Estimated by a model fitted to DFT

Tl(0001) on Pd2Si(10−11)
functional: ML-estimated r2SCAN+rVV10
remark: this method has passed no lab check, and failed one on pairs that react
ideal work of separation: 1.6 J/m2

Ta3Al2C(100)/LaPb3(100) stack
functional: ML-estimated r2SCAN+rVV10
ideal work of separation: 2.6 J/m2

Cmcm Nb2B3(111) on P6/mmm AlB2(10-12)
functional: ML-estimated r2SCAN+rVV10
ideal work of separation: 2.8 J/m2

Pm-3m PdCu3(100) on Pnma SrSnO3(010)
functional: ML-estimated r2SCAN+rVV10
remark: this method failed a lab check: work of separation
ideal work of separation: 1.9 J/m2

hexagonal GaN(0001)A/Ag2SiS3(10-1) stack
functional: ML-estimated r2SCAN+rVV10
ideal work of separation: 0.9 J/m2

LaOF(100)/BaAu2O4(110) stack
functional: ML-estimated r2SCAN+rVV10
ideal work of separation: 0.8 J/m2

ScPt(111)/ZnSe(110) stack
functional: ML-estimated r2SCAN+rVV10
remark: this method failed a lab check: work of separation
ideal work of separation: 1.4 J/m2

Al(111)/Sc3InN(110) stack
functional: ML-estimated r2SCAN+rVV10
ideal work of separation: 1.8 J/m2